ML-r2SCAN predicts that TiAu on amorphous SiO2 (remark: a learned potential made the glass) has an unrelaxed work of separation of 1.1 J m⁻².
ML-r2SCAN gives a-HfSiO4 covered by TiIr (remark: a learned potential made the glass) an unrelaxed work of separation of 2.3 J m⁻².
ML-r2SCAN predicts that crystalline W3PbN4 on amorphous Al2O3 (remark: a learned potential made the glass) has an unrelaxed work of separation of 0.9 J m⁻².
ML-r2SCAN gives largely disordered TlW on amorphous ZrO2 (remark: a learned potential made the glass) an unrelaxed work of separation of 1.0 J m⁻².
ML-r2SCAN predicts that a-HfSiO4 covered by Pt3Ba (remark: a learned potential made the glass) has an unrelaxed work of separation of 1.2 J m⁻².
ML-r2SCAN predicts that a-ZrO2 covered by largely disordered Ca3Ir, with 4.5 interfacial O atoms per nm² (remark: a learned potential made the glass) has an unrelaxed work of separation of 3.5 J m⁻².
ML-r2SCAN gives a-SiO2 covered by W3Ni (remark: a learned potential made the glass) an unrelaxed work of separation of 1.5 J m⁻².
ML-r2SCAN gives a-HfO2 covered by Lu3Ni (remark: a learned potential made the glass) an unrelaxed work of separation of 4.0 J m⁻².
ML-r2SCAN predicts that a-Al2O3 covered by AlW, with 2 interfacial O atoms per nm² (remark: a learned potential made the glass) has an unrelaxed work of separation of 2.1 J m⁻².
ML-r2SCAN gives a-HfO2 covered by VTi (remark: a learned potential made the glass) an unrelaxed work of separation of 4.0 J m⁻².
ML-r2SCAN predicts that a-HfO2 covered by crystalline W3TiN4, with 2 interfacial O atoms per nm² (remark: a learned potential made the glass) has an unrelaxed work of separation of 3.7 J m⁻².
ML-r2SCAN gives a-HfSiO4 covered by La3Ga (remark: a learned potential made the glass) an unrelaxed work of separation of 2.6 J m⁻².